A fitted model's guesses for real and hypothetical materials

Calculations on Al(111) on Si2N2O(110) (sinoite structure) with ML-r2SCAN+rVV10 with HSE06 band edges yield a Φ_Bn of 3.76 eV.